Na2UTi2S6 in C2/m | ML-HSE06 hybrid DFT | estimated band gap Eg: 0.94 eV
HgZn34PtTe36 in Cm | ML-HSE06 hybrid DFT | estimated band gap Eg: 0.80 eV
CuITe3Tl2 in Cm, #8 | an ML model of an optimally tuned hybrid with spin-orbit coupling | estimated band gap Eg: 0.61 eV
CaCuO8W2 in P-1, #2 | ML-GW (G0W0 from r2SCAN) | estimated band gap Eg: 2.80 eV
Li4O5W in P-1, #2 | ML-HSE06 hybrid DFT | estimated band gap Eg: 5.07 eV
Tl3GaTe3 in P-1 | ML-HSE06 hybrid DFT | estimated band gap Eg: 1.26 eV
CeN4PuSm2 in P2/m, #10 | ML-HSE06 hybrid DFT (remark: 4f levels left out) | estimated band gap Eg: 0.00 eV
Y6SiSe2S3 in C2/m | ML-HSE06 hybrid DFT | estimated band gap Eg: 0.00 eV
CdNaSiTe4Tl in I222, #23 | ML-HSE06 hybrid DFT | estimated band gap Eg: 1.69 eV
AmCsTe3Zr in R-3m, #166 | ML-HSE06 hybrid DFT | estimated band gap Eg: 0.00 eV
GeSi15C16 in I-43m | ML-HSE06 hybrid DFT | estimated band gap Eg: 2.69 eV
BCdLaO4 in Pnma, #62 | ML-HSE06 hybrid DFT | estimated band gap Eg: 4.43 eV
BrTlZn2 in Cmcm, #63 | ML-HSE06 hybrid DFT | estimated band gap Eg: 0.00 eV
TlAgPuSe3 in Cmcm | ML-HSE06 hybrid DFT | estimated band gap Eg: 0.67 eV
Ba3CrS6 in C2/m, #12 | ML-HSE06 hybrid DFT | estimated band gap Eg: 0.31 eV
Cd3InO8Sr3 in Pc, #7 | ML-HSE06 hybrid DFT | estimated band gap Eg: 0.63 eV
Na3SrSc12Ag2O21 in P3m1 | ML-HSE06 hybrid DFT | estimated band gap Eg: 0.14 eV
Ba3N5NbSnTe in P-1, #2 | ML-HSE06 hybrid DFT | estimated band gap Eg: 2.27 eV
CuF5Mg in C2/c, #15 | ML-HSE06 hybrid DFT | estimated band gap Eg: 3.59 eV
Ag3O8V2Y in C2/m, #12 | ML-G0W0 with spin-orbit coupling | estimated band gap Eg: 3.69 eV
I6Na2Se in P1, #1 | ML-HSE06 hybrid DFT | estimated band gap Eg: 2.07 eV
CoSi2Y3 in Pnma, #62 | ML-HSE06 hybrid DFT | estimated band gap Eg: 0.00 eV
Cl5CuNd6O13W2 in P-1, #2 | ML-HSE06 hybrid DFT (remark: 4f levels left out) | estimated band gap Eg: 2.78 eV
AsSbSe2W in P312, #149 | ML-DD-RSH-CAM with spin-orbit coupling | estimated band gap Eg: 0.78 eV